ML estimates for possibly hypothetical materials.

Cu2AuTaTe4 (P-42m), Ni on Cu's site | ML-HSE (remark: further charges may be stable) | acceptor level (0/-1) above Ev: 1.01 eV
a-Zr-W-Cu (15 at.% W and 11 at.% Cu, balance Zr) | ML-r²SCAN (remark: a learned potential made the glass) | energy of formation ΔEf: 0.14 eV/atom
titanium aluminide/c-BN(110) Schottky contact | ML-r2SCAN with HSE06 band edges (remark: this method failed a lab check) | barrier height ΦBn: 3.23 eV
amorphous In29Al18Se53 | ML-r2SCAN+rVV10 (remark: a learned potential made the glass) | energy of formation ΔEf: -0.69 eV/atom
InxGa1−xP (x = 0.8125)/gallium arsenide heterostructure, (001) orientation, at the in-plane lattice constant of In0.5625Al0.4375P | ML-HSE06 + spin-orbit coupling (remark: this method failed a lab check) | VBO (In0.8125Ga0.1875P relative to GaAs): -0.41 eV
vanadium zinc indium fluoride VZnIn2F12 (P-4m2, #115), calculated at 300 K | ML-r2SCAN+U | κ_lat without phonon-isotope scattering: 2.50 W/m-K
NaY6Zr2N9 (R3m), (11-20) surface | ML-r²SCAN | specific surface energy: 1.88 J/m2
C9H12N4O4S (P21, #4) | ML-r2SCAN+rVV10 | effective mass of electrons: 7.4 m_e
hafnium thorium nitride Hf4ThN5 (I4/m, #87), neutral N vacancy defect (Vac_N), at the N-rich extreme | ML-r²SCAN | E_f: 3.54 eV
tungsten ruthenium carbide W6RuC7 (P-6m2, #187) | ML-r²SCAN | compression modulus: 367 GPa
trigonal CaCd2As2(10-11) on cubic tin telluride (100) | ML-r2SCAN+rVV10 with HSE06 band edges | VBO (CaCd2As2 relative to SnTe): -0.28 eV
Mn3Pt4Ga4 intermetallic (Immm, #71) | ML-r²SCAN | estimated E_gap: 0.00 eV